| Compound | Space group | Case | Theory | Remark | Result |
|---|---|---|---|---|---|
| CaCu2O12Ra3W2 | P1 | - | ML-r2SCAN+U and HSE06 | - | static dielectric constant ε_0 27.0 |
| titanium orthosilicate | Cmmm | Ti on the Si site (TiSi) | ML-r2SCAN with HSE06 band edges | further charges may be stable | transition level ε(0/+1) measured from the VBM 0.16 eV |
| Ni2Si2Zn | P-3m1 | - | ML-r2SCAN | - | ħω_p 5.09 eV |
| K2Pt3Sb3 | P6_3/mcm | (11-20)-oriented surface | ML-r2SCAN+rVV10 | - | workfunction 3.63 eV |
| Ir2Lu5O12 | P4_2/mmc | neutral vacant Lu site (VLu), Lu-rich regime | ML-r2SCAN | - | E_form 10.96 eV |
| LaRu2 (111) on a Ba3GeO (010) substrate | - | - | ML-r2SCAN+rVV10 with HSE06 band edges | this method failed a lab check | E_c − E_F at the interface 0.41 eV |
| Ge3O8Sn | Immm | substitutional Mg on the Sn site (MgSn) | an ML model of the study of a defect (r2SCAN, against HSE06's band edges, with one trapped carrier's self-interaction removed) | further charges may be stable | ΔE_f of the defect at midgap under optimal growth conditions for its formation 1.85 eV |
| TiSe on Ga2AsSb(001) | - | - | ML-r2SCAN with HSE06 band edges | this method failed a lab check | E_c − E_F at the interface 0.28 eV |